# A fitted model's guesses for known or invented materials (not simulated directly)

| formula | method | shortest interatomic distance across the interface [Å] |
|---|---|---|
| film of hexagonal Ti5Si3(10-10) on cubic BaF2(110) | ML-r²SCAN+rVV10 | 2.0 |